Properties predicted by machine learning for materials that may not exist:

When Ga on BeTe(001) is calculated with ML-r²SCAN, the areal energy density of the interface is 0.44 J m-2.
When the (110) facet of ordered Ga0.2Al0.8P (space group I-4, tetragonal) is calculated with ML-r²SCAN, the surface formation energy is 1.03 J m-2.
When Ni2Sb2Se5 (space group Fmmm) is calculated with ML-r2SCAN+rVV10, the formation energy from the elements is -0.22 eV/atom.
When S48Se46Ge6 glass is calculated with ML-r2SCAN+rVV10 (remark: a learned potential made the glass), the gravimetric density is 3.18 g/cc.
We ran ML-r²SCAN on BiAl2Ca5 (space group I4/mcm, tetragonal) and found that its shear elastic modulus is 20.2 GPa.
We ran ML-r²SCAN on Nb2ScC3 (space group P21/m, monoclinic) and found that its bulk resistivity at room temperature is 43.2 micro-ohm cm.
We ran ML-r²SCAN on SrC2 (space group C2/m) and found that its effective mass of a hole (m*_h) is 4.0 m₀.
When Na3AgO2 (112) with a tetragonal BaTiO3 (100) overlayer is calculated with ML-r2SCAN+rVV10 (remark: this method failed a lab check), the work of separation is 2.07 J m-2.
We ran ML-r²SCAN on SnGaSr (space group P63/mmc, hexagonal) and found that its shear elastic modulus is 30.9 GPa.
We ran ML-r²SCAN on the (10-1) facet of Ir3O5 (space group C2/c, monoclinic) and found that its surface formation energy is 1.44 J m-2.
When the (101) facet of GaMnZr4 (space group I422, tetragonal) is calculated with ML-r²SCAN, the surface formation energy is 1.79 J m-2.
When the Si0.8125Ge0.1875/Si0.15625Ge0.84375 heterojunction on a (110) Si substrate is calculated with ML-HSE06 + SOC (remark: this method failed a lab check), the conduction band lineup (Si0.15625Ge0.84375 measured from Si0.8125Ge0.1875) is 0.09 eV.
We ran ML-r²SCAN on Ca0.6Zn0.4O0.41N0.39 glass (remark: a learned potential made the glass) and found that its zero-frequency dielectric constant is 15.1.
We ran ML-r2SCAN+U+rVV10 on NaFeO4Se (space group Pnma, orthorhombic) and found that its formation energy from the elements is -1.47 eV/atom.
When amorphous SiO2/HfO2 with an oxide layer of Te is calculated with ML-r²SCAN (remark: a learned potential made the glass; this method failed a lab check; the HfO2 is largely crystalline), the ΔV_T is -0.913 V.
When the (10-10) facet of Cr2N (space group P-31m, trigonal) is calculated with ML-r²SCAN, the work function Φ is 3.72 eV.
We ran ML-r²SCAN on Ru15InZr12Hf2 (space group P42/nmc, tetragonal) and found that its estimated band gap E_g is 0.00 eV.
When Si0.69B0.31O1.56N0.19 glass is calculated with ML-r2SCAN+rVV10 (remark: a learned potential made the glass), the Young's modulus is 62 GPa.
When HgCdTe2 (001) [zincblende (100)] with a Hf2S (10-10) overlayer is calculated with ML-r2SCAN+rVV10 (remark: this method failed a lab check), the work of separation is 1.35 J m-2.
We ran ML-r²SCAN on Ca6N3H2Br (space group P-3m1, trigonal) and found that its effective mass of a hole (m*_h) is 10.7 m₀.
We ran ML-r2SCAN+rVV10 with HSE06 band edges on the Pb (001)/berlinite-type GaPO4 (01−12) interface and found that its E_c − E_F at the interface is 2.33 eV.
When Hf2Zr2SiNi7Ge2 (space group P-3m1, trigonal) is calculated with ML-r²SCAN, the formation energy from the elements is -0.64 eV/atom.
We ran ML-r²SCAN on HfTa4Nb2AlGe2 (space group Cm) and found that its estimated band gap E_g is 0.00 eV.
When a neutral oxygen-site vacancy in GaO (space group P-1, triclinic) (O-rich) is calculated with ML-r2SCAN+rVV10, the defect formation enthalpy ΔH_f is 4.63 eV.